Estimates for ideal, clean interfaces

With estimated r2SCAN+rVV10, we obtain for the P6422 TaSi2 (0001)/R-3m Sr3P2O8 (0001) interface (remark: this method failed a lab check: work of separation) a W_sep of 0.78 J/m².
Calculations on the Fm-3m Ni (100)/F-43m AlAs (110) interface with estimated r2SCAN+rVV10 (remark: this method failed a lab check: work of separation) yield a W_sep of 2.71 J/m².
With estimated r2SCAN+rVV10, we obtain for Pt (111) bonded to TaSi2 (0001) (C40 structure) (remark: this method has passed no lab check, and failed one on pairs that react) a W_sep of 4.52 J/m².
With estimated r2SCAN+rVV10, we obtain for the Fm-3m Pd (100)/P63/mmc YCuO2 (11-22) interface (remark: this method failed a lab check: work of separation) a W_sep of 1.56 J/m².
With estimated r2SCAN+rVV10, we obtain for P4/mmm NbRu(111) on R-3m KHoS2(10-14) (remark: this method failed a lab check: work of separation) a W_sep of 1.91 J/m².
With estimated r2SCAN+rVV10, we obtain for the Fm-3m SrSe (100)/C2/c LaNbO4 (22-1) interface a W_sep of 0.73 J/m².
With estimated r2SCAN+rVV10, we obtain for the P42/nmc HfO2 (101)/R-3m RbErS2 (0001) interface a W_sep of 0.27 J/m².
With estimated r2SCAN+rVV10, we obtain for the Pnma Ba3GeO (010)/I-42m Cu2HgGeS4 (001) interface a W_sep of 1.04 J/m².